Estimated by a model fitted to DFT

Formula & Functional & Remark & Ideal work of separation [J m-2] \\
\hline
SiO$_{2}$(100) (P4$_{1}$2$_{1}$2)/trirutile Bi$_{2}$MgO$_{6}$(110) interface & estimated r2SCAN+rVV10 & - & 2.7 \\
cubic Laves phase YNi$_{2}$(100)/tetragonal AlGaAs$_{2}$(001) [zincblende (100)] interface & estimated r2SCAN+rVV10 & this method failed a lab check: work of separation & 2.43 \\
fcc Pt(111)/orthorhombic Sn$_{2}$S$_{3}$(001) interface & estimated r2SCAN+rVV10 & this method failed a lab check: work of separation & 1.44 \\
orthorhombic ScSi(001)/hexagonal NbAu$_{2}$(10$\bar{1}$0) interface & estimated r2SCAN+rVV10 & - & 3.43 \\
tetragonal TiAl$_{3}$(112)/hexagonal BaAg$_{5}$(11$\bar{2}$1) interface & estimated r2SCAN+rVV10 & - & 1.96 \\
NaCl-type HoS(100)/wurtz-stannite Cu$_{2}$MgSiS$_{4}$(010) interface & estimated r2SCAN+rVV10 & this method failed a lab check: work of separation & 0.78 \\
monoclinic TaSe$_{3}$(001)/tetragonal ZrSiS(001) interface & estimated r2SCAN+rVV10 & - & 0.32 \\
cubic MgAu(100)/cubic Mo$_{3}$Ga(100) interface & estimated r2SCAN+rVV10 & - & 2.99 \\
Pm-3m TbHg(111) on I41/amd MoB(001) & estimated r2SCAN+rVV10 & - & 3.03 \\
trigonal CaMg$_{2}$Sb$_{2}$(10$\bar{1}$1)/TiO$_{2}$(101) (P4$_{2}$/mnm) interface & estimated r2SCAN+rVV10 & - & 0.98 \\
C2/m CuAl(11-2) on I41md NbAs(001) & estimated r2SCAN+rVV10 & - & 3.64 \\
Pm-3m Ca3SnO(100) on F-43m Li2AgSb(110) & estimated r2SCAN+rVV10 & - & 0.75 \\
WC-type MoP(0001)/cubic VN(100) interface & estimated r2SCAN+rVV10 & - & 4.04 \\
orthorhombic PtSi(011)/face-centered cubic Ni(111) interface & estimated r2SCAN+rVV10 & - & 3.47 \\
orthorhombic Cu$_{2}$GeTe$_{3}$(010)/orthorhombic Ag$_{2}$O$_{3}$(010) interface & estimated r2SCAN+rVV10 & this method failed a lab check: work of separation & 3.12 \\
Fm-3m La(100) on Fd-3m NdMg2(111) & estimated r2SCAN+rVV10 & - & 1.73 \\
orthorhombic Nb$_{2}$C(201)/tetragonal Ni$_{2}$B(101) interface & estimated r2SCAN+rVV10 & - & 4.52 \\
marcasite-type NiSb$_{2}$(110)/rhombohedral BaTiO$_{3}$(11$\bar{2}$0) interface & estimated r2SCAN+rVV10 & this method failed a lab check: work of separation & 0.79 \\
hexagonal Pd$_{2}$Ge(11$\bar{2}$1)/body-centered tetragonal In(101) interface & estimated r2SCAN+rVV10 & - & 1.84 \\
Na(110) bonded to Ti-terminated Ti$_{5}$Si$_{3}$(0001) & estimated r2SCAN+rVV10 & this method has passed no lab check, and failed one on pairs that react & 1.09 \\
orthorhombic Zn$_{2}$SnO$_{4}$(010) [spinel (110)]/rhombohedral CsGeI$_{3}$(11$\bar{2}$0) interface & estimated r2SCAN+rVV10 & - & 0.46 \\
Pm-3m BaMoO3(100) on Pnnm In4Se3(010) & estimated r2SCAN+rVV10 & this method failed a lab check: work of separation & 0.66 \\
tetragonal Ga$_{2}$AsP(100) [zincblende (110)]/orthorhombic SrH$_{2}$(100) interface & estimated r2SCAN+rVV10 & - & 1.15 \\
Pm-3m ScAl3(100) on P-4m2 CdZnTe2(001) [zincblende (100)] & estimated r2SCAN+rVV10 & this method failed a lab check: work of separation & 0.9 \\